SrZnAsF (space group P4/nmm, tetragonal), Sr–Zn exchange defect, charge: 0 by ML-r²SCAN => formation energy of a close antisite pair 5.39 eV
Ru2As (space group Pnma), Ru and As on each other's sites, charge: 0 by ML-r²SCAN => formation energy of a close antisite pair 2.19 eV
ordered BaGe0.5Si1.5 (space group Fmmm, orthorhombic), Ba–Ge exchange defect, charge: 0 by ML-r²SCAN => formation energy of a close antisite pair 3.09 eV
CoCu (space group P3m1, trigonal), Co–Cu exchange defect, charge: 0 by ML-r²SCAN => formation energy of a close antisite pair 0.01 eV
La3NiAlO7 (space group P63, hexagonal), Al–Ni exchange defect, charge: 0 by ML-r²SCAN => formation energy of a close antisite pair 0.99 eV
Ag3PdGaO4 (space group P4/nmm, tetragonal), Ga–Pd exchange defect, charge: 0 by ML-r²SCAN => formation energy of a close antisite pair 1.61 eV
Hf4ZnGaFe2 (space group Pmma), Fe and Hf on each other's sites, charge: 0 by ML-r²SCAN => formation energy of a close antisite pair 1.60 eV
ZrCrN (space group P4/nmm, tetragonal), Cr–Zr exchange defect, charge: 0 by ML-r²SCAN => formation energy of a close antisite pair 3.04 eV
PdNiSn (space group Pnma, orthorhombic), Ni–Sn exchange defect, charge: 0 by ML-r²SCAN => formation energy of a close antisite pair 1.77 eV
Sn8Te9 (space group R-3m, rhombohedral), Sn–Te exchange defect, charge: 0 by ML-r2SCAN+rVV10 => formation energy of a close antisite pair 0.89 eV
Ra3CaRhO6 (space group R-3c), Ra and Ca on each other's sites, charge: 0 by ML-r²SCAN => formation energy of a close antisite pair 2.11 eV
PtGe3P2 (space group P1), Pt and Ge on each other's sites, charge: 0 by ML-r²SCAN => formation energy of a close antisite pair 2.07 eV
SrAl5Sn4Pd2 (space group P3m1, trigonal), Al–Pd exchange defect, charge: 0 by ML-r²SCAN => formation energy of a close antisite pair 1.07 eV
MgIn2 (space group Imma), In and Mg on each other's sites, charge: 0 by ML-r²SCAN => formation energy of a close antisite pair 0.36 eV
TiPt6Al (space group Fm-3m, cubic), Al–Ti exchange defect, charge: 0 by ML-r²SCAN => formation energy of a close antisite pair 0.24 eV
zinc-blende cobalt mononitride, Co–N exchange defect, charge: 0 by ML-r²SCAN => formation energy of a close antisite pair 5.30 eV